Predictions of a model fitted to DFT for real and hypothetical materials.

- Ac$_3$ThCo$_2$Pd$_{16}$S$_{20}$ in Fm$\bar{3}$, cubic: ML-DFT (r2SCAN) formation energy from the elements -0.9 eV per atom
- Ba$_2$GeAs$_2$ in P2$_1$/c, monoclinic: ML-r²SCAN+rVV10 formation energy from the elements -1.1 eV per atom
- LiGe$_2$Sn in Cmcm, orthorhombic: ML-DFT (r2SCAN) formation energy from the elements -0.1 eV per atom
- PdBe in Pnma, orthorhombic: ML-DFT (r2SCAN) formation energy from the elements -0.5 eV per atom
- MgBeSn2As4 in I-4: ML-r²SCAN+rVV10 formation energy from the elements -0.3 eV per atom
- Ag$_9$ZnIn$_2$ in P4/mmm, tetragonal: ML-DFT (r2SCAN) formation energy from the elements 0.0 eV per atom
- Ir3Zn4 in I4/mmm: ML-DFT (r2SCAN) formation energy from the elements -0.2 eV per atom
- Na2ZnB6O11 in P21, #4: ML-hybrid DFT (HSE06) formation energy from the elements -2.4 eV per atom